Machine-learning estimates, not calculations

orthorhombic YF3, Ge on interstitial sites carrying total charge -2
functional: estimated r2SCAN
migration energy: 0.86 eV

wurtzite GaN, 1NN complex of Cu occupying one Ga site with Sn substituting for Ga
functional: estimated HSE06
remark: shallow levels aren't counted
0/-1 ionization level above the VBM: 1.34 eV